{"formula": "Ga2La3MnPd9", "sg": "P-3", "xc": "ML-r²SCAN", "ε_2^inter(0.5 eV)": 68}
{"formula": "Ac4Cd3In5", "sg": "P3m1", "xc": "ML-r²SCAN", "ε_2^inter(0.5 eV)": 36}
{"formula": "Sc2GeNiAl4", "sg": "Amm2", "xc": "ML-r²SCAN", "ε_2^inter(0.5 eV)": 35}
{"formula": "LiCrFe3Ni4Ag", "sg": "Cmme", "xc": "ML-r²SCAN", "ε_2^inter(0.5 eV)": 73}